Estimates for ideal, clean interfaces

ML-estimated r²SCAN+rVV10 predicts that R-3m SrSn2As2(0001) on P-3m1 SrMg2Sb2(0001) (remark: this method failed a lab check: work of separation) has a work of separation W_sep of 0.44 J/m².
ML-estimated r²SCAN+rVV10 gives TiAl(110) on a CuAlSe2(110) substrate (remark: this method failed a lab check: work of separation) a work of separation W_sep of 1.47 J/m².
ML-estimated r²SCAN+rVV10 predicts that Al3Sc(111)/YB2(10−11) (aluminium diboride structure) (remark: this method has passed no lab check, and failed one on pairs that react) has a work of separation W_sep of 2.44 J/m².
ML-estimated r²SCAN+rVV10 predicts that ScPt3(110) on a PtSn(10-11) substrate has a work of separation W_sep of 3.39 J/m².
ML-estimated r²SCAN+rVV10 predicts that AuSn4(001) on a Rh(110) substrate has a work of separation W_sep of 3.45 J/m².
ML-estimated r²SCAN+rVV10 gives Ir3Ge7(100) on a PaAs(100) substrate a work of separation W_sep of 2.13 J/m².
ML-estimated r²SCAN+rVV10 predicts that TiB(001) on a Tb(0001) substrate has a work of separation W_sep of 3.93 J/m².
ML-estimated r²SCAN+rVV10 gives TmOI(001) on a Cu2CdSiS4(010) substrate a work of separation W_sep of 0.23 J/m².
ML-estimated r²SCAN+rVV10 gives IrO2(100) on a SmSI(0001) substrate (remark: this method failed a lab check: work of separation) a work of separation W_sep of 0.41 J/m².
ML-estimated r²SCAN+rVV10 gives ThN(100) on a Nb21S8(110) substrate a work of separation W_sep of 2.53 J/m².
ML-estimated r²SCAN+rVV10 predicts that Im-3m Li(110) on P4/mmm TiAlN2(001) [rock salt (100)] has a work of separation W_sep of 1.45 J/m².
ML-estimated r²SCAN+rVV10 gives Ag2GeO3(011) on an Ag2SiO3(011) substrate a work of separation W_sep of 1.94 J/m².
ML-estimated r²SCAN+rVV10 predicts that GdInO3(11-20) on a CaTa4O11(11-20) substrate has a work of separation W_sep of 2.59 J/m².
ML-estimated r²SCAN+rVV10 predicts that tetragonal YSi2(103) on a BaO(100) substrate (remark: this method failed a lab check: work of separation) has a work of separation W_sep of 0.87 J/m².
ML-estimated r²SCAN+rVV10 gives NaCl(100) on a Bi2Ti4O11(100) substrate a work of separation W_sep of 0.22 J/m².
ML-estimated r²SCAN+rVV10 predicts that Hf3Te2(001) on a NbAs(001) substrate has a work of separation W_sep of 1.82 J/m².